Machine-learning estimates, not calculations

Formula, Space group, System, Method, Result
CdTe, -, "+4 state of Zr atom at an interstitial site, zinc-blende", ML-predicted HSE06, migration barrier 1.48 eV
4H-SiC, -, Cr_C with a neighbouring V_C with charge +2, ML-r2SCAN, kinetic barrier to long-range diffusion 5.39 eV
Ga2O3, C2/m, "mobile interstitial C in charge state +2, β-phase", ML-r2SCAN, migration energy 1.32 eV
HfO2, Pca21, "Si_O + V_O complex in the -2 charge state, polar orthorhombic", ML-estimated r2SCAN, activation energy for migration 3.16 eV
AlAs, -, "N_As–V_As pair carrying total charge -1, zinc-blende", ML-HSE06, activation energy for migration 2.8 eV
GaN, P63mc, "+1 state of Ni_int, wurtzite", ML-HSE06, migration barrier 0.87 eV
β-Si3N4, -, I atom at an interstitial site carrying total charge -1, estimated r2SCAN, migration barrier 0.21 eV
ZrSiO4, I41/amd, "C on interstitial sites, q = 0, zircon-type", ML-r2SCAN, diffusion barrier 1.68 eV
Y2O3, -, "P(i)^+5, bixbyite", ML-r2SCAN, activation energy for migration 2.79 eV
TaC, Fm-3m, "vacancy-mediated Pt diffusion, rock-salt, on Ta's site, paired with a vacancy of Ta", estimated r2SCAN, rate-limiting migration barrier 4.56 eV
ZrO2, -, "vacancy-assisted Cl on O sites (with V_O) carrying total charge +1, tetragonal", ML-r2SCAN, migration energy 2.51 eV
BAs, F-43m, "manganese migration by the interstitial mechanism, zinc-blende, charge +3", ML-HSE06, kinetic barrier to long-range diffusion 2.17 eV
rhombohedral YOF, -, "Ca_Y–V_Y complex, q = -4", ML-r2SCAN, migration barrier 2.9 eV
zinc-blende ZnS, -, Zn-site Re with an adjacent Zn vacancy with charge -2, ML-estimated r2SCAN, rate-limiting migration barrier 1.79 eV
Y3Al5O12, -, "+5 state of diffusing Ta interstitials, garnet", ML-estimated HSE06, long-range migration barrier 1.86 eV
Nb, Im-3m, "Au on Nb moving with a neighbouring V_Nb, bcc", estimated r2SCAN, energy barrier for diffusion (excluding formation) 1.24 eV
SrTiO3, I4/mcm, "mobile interstitial I [-1], tetragonal", ML-predicted r2SCAN, energy barrier for diffusion (excluding formation) 1.46 eV
ZnSe, -, "-1 state of Sb on Zn moving with a neighbouring V_Zn, zinc-blende", ML-estimated r2SCAN, diffusion barrier 1.6 eV
ZnO, P63mc, "migration of interstitial Ge, wurtzite, charge 0", ML-HSE06, migration barrier 1 eV
Ge, Fd-3m, "chlorine migration by the interstitial mechanism, diamond-cubic, charge -1", surrogate r2SCAN, migration barrier 1.15 eV
rock-salt MgO, -, Sc interstitial in charge state +3, ML-estimated r2SCAN, energy barrier for diffusion (excluding formation) 2.29 eV
GaSb, -, "Ca_Ga + V_Ga complex, q = -2, zinc-blende", surrogate r2SCAN, migration energy 1.97 eV
zinc-blende ZnTe, -, diffusing Al interstitials with charge +3, estimated r2SCAN, long-range migration barrier 0.91 eV
bixbyite Sc2O3, -, Pt on interstitial sites carrying total charge +2, ML-predicted r2SCAN, migration enthalpy 1.79 eV
LaAlO3, -, "W interstitial carrying total charge +6, rhombohedral", surrogate r2SCAN, migration barrier 3.69 eV
ZrN, -, "In(Zr) diffusing via V(Zr), rock-salt", surrogate r2SCAN, hopping barrier for long-range diffusion 3.95 eV
CaF2, Fm-3m, "Zr in interstitial configuration [+4], fluorite-type", surrogate r2SCAN, migration barrier 2.92 eV
α-Al2O3, -, -2 state of Re(Al) diffusing via V(Al), estimated r2SCAN, migration enthalpy 3.02 eV
Cu2O, -, "W(i) [+1], cuprite", ML-predicted r2SCAN, migration energy 0.89 eV
bulk 2H-WSe2, -, "vanadium interstitial migration, q = +2", surrogate DFT-HSE06, migration barrier 1.45 eV
InP, -, "Pt atom at an interstitial site in the +2 charge state, zinc-blende", estimated r2SCAN, migration energy 1.05 eV
orthorhombic YF3, -, B on interstitial sites with charge +3, ML-HSE06, migration enthalpy 1.09 eV